formula & symmetry & case & functional & remark & charge-state transition level (0/+) referenced to the VBM [eV] \\
\hline
Bi$_{2}$Sn$_{2}$O$_{7}$ & No. 92 & Va$_\text{Bi}$ center & ML-HSE06 & further charges may be stable & 1.0 \\
Cu$_{2}$Al$_{2}$TeS$_{3}$ & No. 5 & H$_\text{i}$ center & ML-r2SCAN with HSE06 band edges & further charges may be stable & 0.9 \\
Sr$_{2}$InGaO$_{5}$ & No. 74 & Sn$_\text{Ga}$ center & ML-HSE06 & further charges may be stable & 3.0 \\
B$_{3}$InAs$_{4}$ & No. 215 & As$_\text{In}$ center & ML-r2SCAN with HSE06 band edges & further charges may be stable & 0.8 \\